formula; symmetry; case; functional; work function [eV]
(010)-oriented LaZn₂Ga₄ surface; Cmmm; -; ML-DFT (PBEsol); 4.30
(101)-oriented Lu₅Hg₃ surface; I4/mcm; -; ML-r2SCAN meta-GGA; 3.50
PrRhPd2; P-1; (1-11) surface; ML-r2SCAN meta-GGA; 3.77
(202̄5)-oriented Ti₃SiMo₃C₄ surface; R3̄m; -; ML-r2SCAN meta-GGA; 3.97